Output of a DFT surrogate for possibly hypothetical materials:

[ML-DD-RSH-CAM] CuGaSeS [I212121], N atom occupying a S lattice site (N_S) (remark: further charges may be stable): trap level E_t − E_v (0/-1) = 1.01 eV